Surrogate-model predictions

Formula; Case; Functional; Migration barrier [eV]
4H-silicon carbide; migration of the Mo(Si)–Vac(Si) pair, +1 charge state; ML-r2SCAN; 5.19